{"compound": "KNbO3/LaAl0.75Lu0.25O3 on Ba0.5Sr0.5ZrO3(001)", "method": "an ML model of a dielectric-dependent hybrid + spin-orbit coupling", "remark": "this method failed a lab check", "valence band lineup (KNbO3 measured from LaAl0.75Lu0.25O3) [eV]": 0.1}